The following values are all machine-learning estimates of the named functional's results, rather than calculations or measurements. Some random noise has been added.

Here the binding energy of the complex (neutral defects, positive = bound) for the Cd_Ge-In_Si associate in zinc blende Si0.5Ge0.5 (modeled as an ordered alloy) is given by surrogate hybrid DFT (HSE06) as 0.5 eV.
In the case of an extra ruthenium atom between lattice sites attached to a monovacancy with two Zn substituted in its first shell in Si-I, the interstitial detachment energy (cost of moving the added interstitial far from the cluster, all species neutral) from surrogate hybrid DFT (HSE06) is 2.8 eV.
Surrogate hybrid DFT (HSE06) binding energy of the added interstitial for the dopant-decorated vacancy BeV in α-germanium after capturing interstitial lithium (remark: all defects neutral): 1.74 eV.
For reference, the surrogate hybrid DFT (HSE06) complex binding energy (neutral defects, positive if bound) for a defect pair of vanadium incorporated on the Si sublattice and an interstitial Sc atom in zinc-blende Si$_{0.5}$Ge$_{0.5}$ (ordered alloy) is 1.7 eV.
Result for a nearest-neighbor Co_i–H_Ge pair in zincblende Si0.5Ge0.5 (an ordered alloy), surrogate hybrid DFT (HSE06) level, complex binding energy (positive = bound) for neutral pair from neutral constituents: about 3.2 eV.
In the case of the copper-yttrium pair (Cu_Si–Y_Ge) in zinc-blende SiGe (F-43m, ordered alloy), the binding energy E_b (energy cost of separating the pair) for neutral defects from surrogate hybrid DFT (HSE06) is 2.13 eV.
Property: binding energy (positive if they attract) (between neutral defects); system: Au on Ge's site next to Pd on Ge's site in zinc-blende SiGe (F-43m, an ordered alloy); surrogate hybrid DFT (HSE06) value: 0.61 eV.
Question: For an extra manganese atom between lattice sites added to a monovacancy with one Zn substituted in its first shell in diamond-cubic Ge (Fd-3m), what is the interstitial detachment energy (cost of moving the added interstitial far from the cluster, all species neutral) in surrogate hybrid DFT (HSE06)? Answer: about 3.5 eV.
With surrogate hybrid DFT (HSE06), the E$_b$ (neutral pair from neutral constituents, energy released on pairing) for Ba replacing Si adjacent to vanadium replacing Si in zinc blende Si$_{0.5}$Ge$_{0.5}$ (F$\bar{4}$3m, No. 216, atomically ordered alloy) is 1.34 eV.
For a dopant-vacancy complex of composition Zn2SnV in diamond-cubic Ge (Fd$\bar{3}$m, no. 227), the total complex binding energy (summed formation energies of the neutral constituents minus that of the neutral cluster) at the surrogate hybrid DFT (HSE06) level of theory is 2.55 eV.
The interstitial trapping energy for the defect in diamond cubic Si (Fd-3m) made by adding the tungsten interstitial to a vacancy decorated with four Al on adjacent substitutional sites (remark: all defects neutral), according to surrogate hybrid DFT (HSE06), is 2.3 eV.
Estimated pairing energy for neutral pair from neutral constituents (energy released on pairing) for the Au–Zr complex (Au_i–Zr_i) in diamond-cubic germanium (No. 227) (surrogate hybrid DFT (HSE06)): about 1.7 eV.
With surrogate hybrid DFT (HSE06), the complex binding energy for neutral defects (positive if bound) for Nbᵢ–Ba_Ge in diamond-cubic Ge (Fd3̄m) is 2.8 eV.
We report the surrogate hybrid DFT (HSE06) E_bind (neutral defects, energy cost of separating the pair) for a complex of silicon-site vanadium and a silicon-site vacancy in zinc-blende Si0.5Ge0.5 (ordered alloy structure) as 2.3 eV.
Within the surrogate hybrid DFT (HSE06) approximation, the interstitial-to-cluster binding energy for the sodium interstitial trapped by a vacancy decorated with two As on adjacent substitutional sites in diamond-cubic Ge (Fd-3m) (remark: all defects neutral) takes the value 1.72 eV.
The binding energy Eb (neutral pair from neutral constituents, positive means attraction) obtained with surrogate hybrid DFT (HSE06) for Ge on Si's site next to Se on Si's site in diamond cubic Si (Fd-3m) is about 0.2 eV.
Applied to the Mo_i defect attached to a dopant-vacancy complex of composition P4V in diamond-cubic Ge (Fd-3m), surrogate hybrid DFT (HSE06) gives the interstitial detachment energy (cost of moving the added interstitial far from the cluster, all species neutral) as about 3.67 eV.
